# ML estimates for real and hypothetical materials (not calculations)

With ML-r²SCAN+rVV10, we obtain for amorphous Ge12Sb10Se78 (remark: a learned potential made the glass) a Young's modulus of 14.3 GPa.